Surrogate-model predictions

HfO2 (Pca2_1), C_i migration, polar orthorhombic, 2+ charge state / ML-estimated HSE06 / migration barrier: 1.49 eV
beta-SiC, pair made of Sc substituting for Si and Sc substituting for Si / ML-predicted HSE06 / pair binding energy for Sc_Si[0] + Sc_Si[0] → (Sc_Si–Sc_Si)[0] (> 0 is attractive): 0.03 eV
theta-Al2O3 (C2/m), pair made of Hf substituting for Al and Cl substituting for O / ML-estimated HSE06 (remark: shallow levels aren't counted) / E(2−/0) - E_VBM: 6.54 eV
zinc blende SiGe, pair made of a F interstitial and Sb substituting for Si, an ordered alloy / ML-HSE06 / pair binding energy for Sb_Si[+] + F_i[+] → (Sb_Si–F_i)[2+] (> 0 is attractive): -0.32 eV